Estimated by a model fitted to DFT

With estimated r²SCAN+rVV10, we obtain for the Bi (0001)/Gd2BiO2 (103) interface an ideal work of separation of 0.57 J m⁻². Calculations on the ZrPtGe (001)/cubic C (111) interface with estimated r²SCAN+rVV10 (remark: this method failed a lab check: work of separation) yield an ideal work of separation of 4.1 J m⁻². Calculations on the Rb2S (111)/NiCl2 (0001) interface with estimated r²SCAN+rVV10 yield an ideal work of separation of 0.24 J m⁻². With estimated r²SCAN+rVV10, we obtain for the ZrSe2 (0001)/Rb2S3 (110) interface an ideal work of separation of 0.3 J m⁻². With estimated r²SCAN+rVV10, we obtain for Ce (111) in contact with corundum-structured Al2O3 (11−20) (remark: this method failed a lab check: a work of adhesion's change between two substrates) an ideal work of separation of 1.81 J m⁻². With estimated r²SCAN+rVV10, we obtain for the KLaTe2 (0001)/CaO2H2 (0001) interface an ideal work of separation of 0.36 J m⁻². With estimated r²SCAN+rVV10, we obtain for Pm-3m SrTl(110) on Cmc21 Ge2ON2(110) (remark: this method failed a lab check: work of separation) an ideal work of separation of 2.41 J m⁻². With estimated r²SCAN+rVV10, we obtain for the Ti2GaN (0001)/ErMg (110) interface an ideal work of separation of 3.11 J m⁻². Calculations on the NaHoS2 (0001)/SrMoO4 (101) interface with estimated r²SCAN+rVV10 yield an ideal work of separation of 0.83 J m⁻². With estimated r²SCAN+rVV10, we obtain for P63/m Nb3Se4(10-10) on Cmc21 BaMgF4(010) (remark: this method failed a lab check: work of separation) an ideal work of separation of 0.58 J m⁻². With estimated r²SCAN+rVV10, we obtain for the LaCu2 (10-10)/TiGe2 (010) interface an ideal work of separation of 2.91 J m⁻². With estimated r²SCAN+rVV10, we obtain for P4/nmm BiOCl(001) on P21 HfZrO4(001) [ferroelectric hafnia (100)] an ideal work of separation of 0.26 J m⁻². With estimated r²SCAN+rVV10, we obtain for P63/mmc Nb2AlC(0001) on Pnma PbBr2(001) (remark: this method failed a lab check: work of separation) an ideal work of separation of 1.88 J m⁻². With estimated r²SCAN+rVV10, we obtain for P-3m1 Ta2C(01-11) on Pmmn RuB2(110) an ideal work of separation of 4.36 J m⁻². With estimated r²SCAN+rVV10, we obtain for Ta (110) in contact with 4H-structured SiC (10−10) (remark: this method failed its lab check) an ideal work of separation of 3.87 J m⁻². With estimated r²SCAN+rVV10, we obtain for Fm-3m Mg2Sn(111) on P63mc PbI2(0001) an ideal work of separation of 0.34 J m⁻². Calculations on the TmTl (110)/Mo2C (010) interface with estimated r²SCAN+rVV10 yield an ideal work of separation of 3.37 J m⁻². Calculations on the MoP (10-11)/NiSi2 (110) interface with estimated r²SCAN+rVV10 yield an ideal work of separation of 2.88 J m⁻². With estimated r²SCAN+rVV10, we obtain for the In (101)/Gd3BiO3 (001) interface (remark: this method failed a lab check: work of separation) an ideal work of separation of 0.84 J m⁻². With estimated r²SCAN+rVV10, we obtain for R-3m CuCrO2(11-20) on R-3c Ga2O3(0001) an ideal work of separation of 1.58 J m⁻². With estimated r²SCAN+rVV10, we obtain for Im-3m V(110) on R3m Sb2TeSe2(0001) (remark: this method failed a lab check: work of separation) an ideal work of separation of 2.28 J m⁻². Calculations on P21/m Ta2Se3(10-1) on Pnma P2O5(100) with estimated r²SCAN+rVV10 (remark: this method failed a lab check: work of separation) yield an ideal work of separation of 0.25 J m⁻². Calculations on the CuAlSe2 (110)/MgI2 (01-11) interface with estimated r²SCAN+rVV10 yield an ideal work of separation of 0.2 J m⁻². With estimated r²SCAN+rVV10, we obtain for the A15 W (111)/SrF2 (111) interface (remark: this method failed a lab check: work of separation) an ideal work of separation of 1.47 J m⁻². Calculations on the Pt (100)/InGaP2 (100) [zincblende (110)] interface with estimated r²SCAN+rVV10 (remark: this method failed a lab check: work of separation) yield an ideal work of separation of 3.5 J m⁻². Calculations on the TiAl3 (001)/NbIr (101) interface with estimated r²SCAN+rVV10 yield an ideal work of separation of 4.08 J m⁻². Calculations on the LuRh2 (100)/CuAl (001) interface with estimated r²SCAN+rVV10 yield an ideal work of separation of 3.72 J m⁻². Calculations on the Cu (110)/SrCaGe (100) interface with estimated r²SCAN+rVV10 (remark: this method failed a lab check: work of separation) yield an ideal work of separation of 1.68 J m⁻². With estimated r²SCAN+rVV10, we obtain for Pm-3m YbIn(110) on Cmcm TiSi2(010) an ideal work of separation of 2.39 J m⁻². With estimated r²SCAN+rVV10, we obtain for Pm-3m YbPd(110) on P63/mmc BaAgSb(10-10) (remark: this method failed a lab check: work of separation) an ideal work of separation of 1.06 J m⁻². With estimated r²SCAN+rVV10, we obtain for the AuSn (0001)/Bi2O3 (010) interface (remark: this method failed a lab check: work of separation) an ideal work of separation of 0.56 J m⁻². With estimated r²SCAN+rVV10, we obtain for the Th (100)/Zr2Ni (110) interface an ideal work of separation of 2.7 J m⁻².